Rough figures, taken from calculations and perturbed at random

Q: What does approximate HSE give for the C_O–S_O center in baddeleyite-type hafnia (remark: a level of C_O–S_O may be missing)?
A: The binding energy (positive if they attract) (Fermi level at mid-gap) is 2 eV.

Q: What does approximate HSE give for the Zn_Al–Cu_i center in α-aluminum oxide (space group R-3c, no. 167) (remark: Zn_Al–Cu_i(+2) can rearrange into a lower defect; Zn_Al–Cu_i can rearrange into a lower defect)?
A: The binding energy (positive if they attract) (Fermi level at the valence band's top) is -0.18 eV.

Q: What does approximate HSE give for the S_O–Sn_Ga center in beta-gallium(III) oxide (space group C2/m, no. 12)?
A: The binding energy (positive if they attract) (S_O(0) + Sn_Ga(+1) → S_O–Sn_Ga(+1)) is -0.1 eV.

Task: estimate the approximate HSE result for H_i migration in ordered ferroelectric Hf0.5Zr0.5O2 (q=-1).
Answer: migration barrier (along [0 0 1]) 0.73 eV

Q: What does approximate HSE give for Pt on Si's site next to interstitial O in diamond cubic Si (space group Fd-3m)?
A: The transition level above valence band (0/-1) is 1.42 eV.

Q: What does approximate HSE give for the Al_Si–B_C center in 4H-silicon carbide?
A: The transition level above valence band (0/-1) is 0.71 eV.

Task: estimate the approximate HSE result for the Be_Ga–Zn_Ga center in wurtzite gallium nitride (space group P6_3mc, no. 186) (remark: the host may rearrange around Be_Ga–Zn_Ga(+1)).
Answer: binding energy (positive if they attract) (Fermi level at the valence band's top) 0.89 eV

Task: estimate the approximate HSE result for Al on Si's site next to La on Hf's site in HfSiO4 (space group I41/amd) (remark: Al_Si–La_Hf can rearrange into a lower defect).
Answer: binding energy (positive if they attract) (Fermi level at the conduction band's bottom) -0.41 eV